# ML estimates for real and hypothetical materials (not simulated directly)

| crystal | space group | functional | result |
|---|---|---|---|
| MgPd$_{2}$Mo$_{2}$ | R$\bar{3}$m, no. 166 | ML-DFT (r2SCAN) | Im ε$_{inter}$ at ħω = 0.5 eV 67 |
| SnHfS$_{3}$ | Pnma, no. 62 | ML-r²SCAN+rVV10 | vibrational free energy F$_{vib}$ at T = 1000 K -392 meV/atom |
| Li$_{2}$ZrCl$_{6}$ | R$\bar{3}$, no. 148 | ML-r²SCAN + spin-orbit coupling | E$_{g}$ (r2SCAN+SOC) 3.83 eV |
| ZnMnSn$_{2}$O$_{6}$ | R3, no. 146 | ML-r²SCAN+U | vibrational free energy F$_{vib}$ at T = 50 K 63.4 meV/atom |